Estimated by a model fitted to DFT

compound; symmetry; system; theory; remark; result
4H-silicon carbide; -; Sb substituting for Si adjacent to P substituting for Si (Sb_{Si}–P_{Si}); ML-estimated HSE06 hybrid DFT; shallow levels aren't counted; E(2+/0) - E_VBM 2.85 eV
monoclinic hafnium dioxide; P2₁/c; O vacancy defect adjacent to Te substituting for O (Vac_{O}–Te_{O}); estimated HSE06 hybrid DFT; shallow levels aren't counted; E(-/2-) - E_VBM 5.26 eV
wurtzite gallium(III) nitride; P6₃mc; Y substituting for Ga adjacent to As substituting for N (Y_{Ga}–As_{N}); ML-HSE06 hybrid DFT; shallow levels aren't counted; E(+/0) - E_VBM 0.62 eV